Rough figures, taken from calculations and perturbed at random

approximate HSE06 run on monoclinic ZrO2 (P21/c), complex of a Mg_Zr substitution and a Si_Zr substitution (remark: some electrons of Mg_Zr–Si_Zr(-3) may be the host's own; some electrons of Si_Zr(-2) may be the host's own) finished: binding energy at E_F = the conduction band's bottom = -0.64 eV
approximate HSE06 run on polar orthorhombic HfO2, N_O-Sc_Hf pair finished: binding energy of the +1 complex = 0.94 eV
approximate HSE06 run on β-Ga2O3, Be_Ga-V_O complex finished: binding energy when E_F lies at mid-gap = 1.74 eV
approximate HSE06 run on 4H-SiC, N_C-V_C pair finished: binding energy (positive if they attract) (N_C(+1) + v_C(+2) → N_C–v_C(+3)) = -0.52 eV
approximate HSE06 run on diamond cubic Si (Fd-3m), As_Si-Zn_Si complex finished: binding energy of the pair in charge state -1 = 1.1 eV
approximate HSE06 run on cubic BN, C_B-O_N pair finished: binding energy of the complex formed via C_B(-1) + O_N(0) → C_B–O_N(-1) = 2.62 eV
approximate HSE06 run on alpha-quartz SiO2 (P3221), Sn substituting for Si as a nearest neighbour of the V_O defect (remark: Sn_Si–v_O(+2) may not be converged) finished: binding energy for Sn_Si(0) + v_O(+2) → Sn_Si–v_O(+2) = 0.98 eV
approximate HSE06 run on wurtzite ZnO (P63mc), Ag_Zn-Al_Zn complex finished: binding energy (Fermi level at mid-gap) = 0.63 eV
approximate HSE06 run on wurtzite AlN, Ca_Al-S_N pair finished: binding energy of the complex formed via Ca_Al(-1) + S_N(+1) → Ca_Al–S_N(0) = 0.52 eV
approximate HSE06 run on α-Al2O3, Cu_i interstitial beside a La_Al substitution finished: fixed-charge binding energy (q = +1) = 0.33 eV
approximate HSE06 run on Hf0.5Zr0.5O2 in hafnia's polar orthorhombic form, with Hf and Zr in alternate (001) planes, Al at a site normally held by Zr adjacent to substitutional Ta on the Hf site (remark: the host may rearrange around Al_Zr–Ta_Hf(+2); the host may rearrange around Al_Zr(+1)) finished: association energy for Al_Zr(+1) + Ta_Hf(+1) → Al_Zr–Ta_Hf(+2) = 0.02 eV
approximate HSE06 run on wurtzite GaN, nearest-neighbor pair of indium replacing a gallium atom and germanium in place of one gallium atom finished: Fermi-level-dependent binding energy at mid-gap = 0.31 eV
approximate HSE06 run on InGaZnO4 (P2/m), tin atom occupying an indium site beside aluminum replacing a zinc atom, an ordered alloy finished: binding energy (positive if they attract) (between neutral defects) = -0.76 eV
approximate HSE06 run on molybdenite (MoS2) (P63/mmc), substitutional Nb on the Mo site as a nearest neighbour of substitutional O on the S site finished: binding energy (Fermi level at the conduction band's bottom) = 0.39 eV
approximate HSE06 run on cubic Y2O3 (Ia-3), germanium in place of one yttrium atom beside fluorine in place of one oxygen atom finished: binding energy (positive if they attract) (F_O(0) + Ge_Y(-1) → F_O–Ge_Y(-1)) = 0.94 eV
approximate HSE06 run on zinc-blende GaAs, single As vacancy in the first coordination shell of a single H interstitial (remark: v_As–H_i(-2) can rearrange into a lower defect; v_As–H_i can rearrange into a lower defect; v_As can rearrange into a lower defect) finished: binding energy of the -2 complex = 1.31 eV